Estimates for ideal, clean interfaces

Within surrogate r²SCAN+rVV10, the fcc Cu(110)/rhombohedral KErS2(10-14) interface (remark: this method failed a lab check: work of separation) is found to have a work of separation of 1.13 J/m^2.
Within surrogate r²SCAN+rVV10, the orthorhombic YF3(010)/rhombohedral RbDyO2(10-14) interface is found to have a work of separation of 0.67 J/m^2.
Within surrogate r²SCAN+rVV10, Ba(110) on N-ended TaN(10−12) (tungsten carbide structure) (remark: this method has passed no lab check, and failed one on pairs that react) is found to have a work of separation of 2.23 J/m^2.
the trigonal Ti2O(10-10)/P-AuBr(001) interface was studied in surrogate r²SCAN+rVV10 (remark: this method failed a lab check: work of separation), where its work of separation equals 2.18 J/m^2.
Within surrogate r²SCAN+rVV10, Cu(001) on CeO2(110) (fluorite structure) (remark: this method failed a lab check: a work of adhesion's change between two substrates) is found to have a work of separation of 1.3 J/m^2.
Within surrogate r²SCAN+rVV10, the cubic Cu3Au(111)/trigonal BaMg2As2(0001) interface (remark: this method failed a lab check: work of separation) is found to have a work of separation of 1.34 J/m^2.
the bcc W(100)/hexagonal Ti(10-10) interface was studied in surrogate r²SCAN+rVV10, where its work of separation equals 5.7 J/m^2.
Ni(111) on top of VC(110) (rock salt structure) was studied in surrogate r²SCAN+rVV10 (remark: this method has passed no lab check, and failed one on pairs that react), where its work of separation equals 4.79 J/m^2.
P4/mmm BaNb4O6(001) on P4/mmm CoPt(001) was studied in surrogate r²SCAN+rVV10, where its work of separation equals 1.96 J/m^2.
Within surrogate r²SCAN+rVV10, P63/mcm Zr5Ge3(10-10) on Pnma LaGaO3(100) (remark: this method failed a lab check: work of separation) is found to have a work of separation of 3.08 J/m^2.
the hexagonal InN(10-10)/tetragonal BiOBr(001) interface was studied in surrogate r²SCAN+rVV10, where its work of separation equals 0.38 J/m^2.
Within surrogate r²SCAN+rVV10, P63/mmc Lu(10-10) on P63/mmc Ti(10-11) is found to have a work of separation of 3.29 J/m^2.
Within surrogate r²SCAN+rVV10, the monoclinic Nb6C5(021)/cubic ZrMo2(111) interface is found to have a work of separation of 4.87 J/m^2.
the monoclinic SrNb2O6(010)/cubic GaSb(110) interface was studied in surrogate r²SCAN+rVV10, where its work of separation equals 0.44 J/m^2.
the cubic NbO(100)/hexagonal WN(0001) interface was studied in surrogate r²SCAN+rVV10, where its work of separation equals 5.34 J/m^2.
Within surrogate r²SCAN+rVV10, the tetragonal Ta2Ni(110)/tetragonal NbAs(001) interface is found to have a work of separation of 4.94 J/m^2.
Fm-3m Rh(111) on Pm-3m YbIn(111) was studied in surrogate r²SCAN+rVV10, where its work of separation equals 3.29 J/m^2.
Be(0001) on top of Al2O3(100) (β-gallia structure) was studied in surrogate r²SCAN+rVV10 (remark: this method failed a lab check: a work of adhesion's change between two substrates), where its work of separation equals 0.4 J/m^2.
P4/mmm FePt(101) on P63/mmc LaSeF(0001) was studied in surrogate r²SCAN+rVV10 (remark: this method failed a lab check: work of separation), where its work of separation equals 0.95 J/m^2.
the trigonal Sb2Te(0001)/hexagonal NbAu2(10-10) interface was studied in surrogate r²SCAN+rVV10, where its work of separation equals 2.14 J/m^2.
Within surrogate r²SCAN+rVV10, the cubic AlP(110)/tetragonal BiOI(001) interface is found to have a work of separation of 0.18 J/m^2.
Within surrogate r²SCAN+rVV10, the η′-Cu6Sn5(001)/bcc Ta(110) interface is found to have a work of separation of 3.34 J/m^2.
Within surrogate r²SCAN+rVV10, the rhombohedral SrSn2As2(0001)/cubic AuZn(111) interface is found to have a work of separation of 1.13 J/m^2.
I41md NbAs(001) on Im-3m Nb(111) was studied in surrogate r²SCAN+rVV10, where its work of separation equals 4.64 J/m^2.
Within surrogate r²SCAN+rVV10, the bcc Mo(110)/B27-TiB(001) interface is found to have a work of separation of 4.54 J/m^2.
Ni(111) on top of Ti2N(101) (anti-rutile structure) was studied in surrogate r²SCAN+rVV10 (remark: this method has passed no lab check, and failed one on pairs that react), where its work of separation equals 3.57 J/m^2.
P63/mmc Mg(0001) on Fm-3m Na2Se(110) was studied in surrogate r²SCAN+rVV10 (remark: this method failed a lab check: work of separation), where its work of separation equals 0.47 J/m^2.
Within surrogate r²SCAN+rVV10, the hexagonal BaAg5(0001)/hexagonal Pt2Si3(0001) interface is found to have a work of separation of 1.86 J/m^2.
Pm-3m HoTl(100) on R-3c Ti2O3(01-12) was studied in surrogate r²SCAN+rVV10, where its work of separation equals 2.8 J/m^2.
the orthorhombic Ni2Ge(100)/tetragonal WO3(001) interface was studied in surrogate r²SCAN+rVV10 (remark: this method failed a lab check: work of separation), where its work of separation equals 0.85 J/m^2.
Within surrogate r²SCAN+rVV10, the tetragonal FePt(001)/tetragonal MgH2(110) interface (remark: this method failed a lab check: work of separation) is found to have a work of separation of 2.8 J/m^2.
Within surrogate r²SCAN+rVV10, the fcc Ag(110)/rhombohedral Al2O3(01-12) interface (remark: this method failed a lab check: work of separation) is found to have a work of separation of 0.82 J/m^2.